Estimates for ideal, clean interfaces

orthorhombic W2C(111)/M'-GdTaO4(11-1) by surrogate r2SCAN+rVV10 (remark: this method failed a lab check: work of separation) → work of separation 2.33 J/m^2
orthorhombic Ag2SiO3(010)/rhombohedral SrNiF6(11-20) by surrogate r2SCAN+rVV10 → work of separation 0.7 J/m^2
fcc Ag(100)/cubic Co2MnGa(100) by surrogate r2SCAN+rVV10 → work of separation 3.31 J/m^2
tetragonal Sn(100)/cubic ScF3(110) by surrogate r2SCAN+rVV10 (remark: this method failed a lab check: work of separation) → work of separation 0.24 J/m^2